| Formula | Functional | Remark | Result |
|---|---|---|---|
| CdSe<sub>1−x</sub>Te<sub>x</sub> (x = 0.8125)/Hg<sub>0.375</sub>Cd<sub>0.625</sub>S<sub>0.25</sub>Te<sub>0.75</sub>, strained to InAs<sub>0.5</sub>Sb<sub>0.5</sub> (001) | ML-HSE06+SOC | this method failed a lab check | electron barrier from the first layer into the second -0.5 eV |
| bilayer SnSbSe | ML-r2SCAN+rVV10 | this method failed a lab check | work of separation 0.34 J/m² |
| Pm-3m PdCu3(110) on Pm-3m CuAu3(111) | ML-r2SCAN+rVV10 | this method failed a lab check | work of separation 3.0 J/m² |
| amorphous As16Se38Ge46 | ML-r2SCAN+rVV10 | a learned potential made the glass | Young's modulus 33 GPa |